Surrogate-model predictions

Crystal, Symmetry, System, Functional, Remark, Result
monoclinic gallium oxide, -, nearest-neighbor H_i–Li_i pair, surrogate DFT-HSE06, -, "binding energy E_b (H_i^{•} + Li_i^{•} + 2 e⁻ ⇌ (H_i–Li_i)^{×}, positive = bound) 0.03 eV"
gallium arsenide, -, nearest-neighbor Ag_Ga–Hf_Ga pair, surrogate DFT-HSE06, -, "binding energy E_b (Ag_Ga′′ + Hf_Ga^{•} ⇌ (Ag_Ga–Hf_Ga)′, positive = bound) 0.62 eV"
3C-silicon carbide, -, "interstitial niobium (Nb_i) diffusion, q=+3", ML-predicted DFT-r2SCAN, -, migration barrier 2.36 eV
monoclinic HfO2, P21/c, Fe on Hf's site next to Nb on Hf's site, estimated DFT-HSE06, shallow levels aren't counted, triple acceptor level (2-/3-) above E_v 4.99 eV